compound  symmetry  system  method  remark  result
amorphous Al0.8Sc0.2O1.29N0.14/4H-SiC heterojunction  -  -  ML-r²SCAN with hybrid band edges  a learned potential made the glass; this method failed a lab check  conduction-band offset ΔEc (barrier for electrons) 1.02 eV
Si2N2O  Cmc21  B on Si's site  ML-HSE06  further charges may be stable  charge-state transition level (0/+1) referenced to the VBM 0.08 eV
V2Ga5 on ZnSe(110)  -  -  ML-r²SCAN  -  interface energy 1.12 J/m^2
BL TaPdTe3  -  -  ML-r²SCAN+rVV10  this method failed a lab check  work of adhesion (Wad) 0.366 J/m^2
HfScAsP  P4/nmm  -  ML-r²SCAN+rVV10  -  predicted bandgap 0.00 eV
PbZrO3/YAlO3 heterojunction, strained to BiScO3 (001)  -  -  an ML model of a dielectric-dependent hybrid + spin-orbit coupling  this method failed a lab check  VBO (PbZrO3 relative to YAlO3) 0.91 eV
Se2O5  P21  Se vacancy defect (Vac_Se)  ML-DD-RSH-CAM  further charges may be stable  charge-state transition level (-1/0) referenced to the VBM 3.80 eV
TiV3O8  P2/m  -  ML-r²SCAN+U  without LO-TO splitting  highest phonon wavenumber at q = 0 (without LO–TO splitting) 842 cm-1
Cd2TeGeP4  I-4  Te on the Ge site (Te_Ge), in the growth that favours it most  ML-r²SCAN with HSE06 band edges  further charges may be stable  defect formation energy with EF halfway between the VBM and CBM 1.82 eV
BeCa2O3  Cmce  (0 1 0) surface  ML-r²SCAN  -  VBM depth below vacuum 3.97 eV
In2Ga12Si4Mo5  I-4  -  ML-r²SCAN  -  intraband plasma frequency 1.87 eV
Cd2MnSr2Li2Te6  R3m  -  ML-r²SCAN  -  r2SCAN electronic dielectric constant 6.18
TaAgO3  P2  -  ML-r²SCANh  -  total (electronic + ionic) dielectric constant 44.5
amorphous Si22As6S72  -  -  an ML model of a learned potential  -  mass density 1.84 g/cm^3
Y2Ba2O5  C2/m  La-on-Ba substitution (La_Ba)  ML-r²SCAN with HSE06 band edges  further charges may be stable  charge-state transition level (0/+1) referenced to the VBM 4.31 eV
NiScGe  Pnma  neutral Ge vacancy defect (Vac_Ge), Ge-rich  ML-r²SCAN  -  E_form 3.34 eV
AlCuRbF6  Pnma  -  ML-r²SCAN+U  -  heat of formation -3.11 eV/atom
Nb2V3B6  Cmmm  (010) surface  ML-r²SCAN  -  hydrogen adsorption energy calculated with the r²SCAN functional -1.07 eV
Hg0.6875Mg0.3125Se0.1875Te0.8125/CdS1−xTex (x = 0.6875) heterojunction, strained to CdTe (001)  -  -  ML-HSE06 + spin-orbit coupling  this method failed a lab check  CBO (CdS0.3125Te0.6875 relative to Hg0.6875Mg0.3125Se0.1875Te0.8125) 0.40 eV
Ti5Se4 (100) (I4/m) on top of Sr2TiO4 (001) (I4/mmm)  -  -  ML-r²SCAN+rVV10 with HSE06 band edges  this method failed a lab check  barrier height ΦBn 0.56 eV
Sn4PdSr23O32  Cmmm  -  ML-r²SCAN  -  effective mass of holes 8.6 m₀
fcc Pd  -  Ba as a dilute alloying solute  ML-r²SCAN  -  heat of solution ΔH_sol from the pure element 0.56 eV
Ga2Mg6O9  R-3m  at 300 K  ML-r²SCAN  -  lattice thermal conductivity without isotope scattering 14.8 W/m-K
Ir2Ti6Te3Cl  Cm  -  ML-r²SCAN+rVV10  -  heat of formation -0.88 eV/atom